Estimates, from a fitted model

# ML-estimated thermal conductivity λ [W/(m K)]; ML-estimated volume per atom [Å³/atom]
YPSe3 (Pnma, no. 62) 1.78 25.1
Eu2Ge2O5 3.14 15.00
SI 1.42 34.6
Cs2Sr3S4 1.16 33.0
AlGeS3 2.87 20.5
CuP3 6.4 17.54
MnAsSe3 (R-3, no. 148) 3.66 23.9
Cd0.89Cu0.11S 3.49 23.6
Na2LiAl3F12 4.26 11.24
NdLiO2 2.47 12.90
La2Fe2Se5 1.12 23.2
Co(CuSe2)2 3.04 19.11
Sn0.25Ge0.75PbS3 0.71 24.9
Cd8SiSn3 16.6 24.7
NbSe5 3.01 25.3
Eu0.92Ca0.08IBr (Pnma, no. 62) 0.66 33.3
Cu3NbS3.8Co0.2 3.48 19.85
Sr3Tl2Gd3F17 1.31 15.47
Na3HgSe4F3 0.77 20.6
Al0.87B0.13N 10.6 10.07
NaY0.95Sc0.05F4 4.16 12.65
PrSbSe2O 1.44 23.2
ZrZnS3 1.84 21.4
HGd(WO4)2 2.86 12.14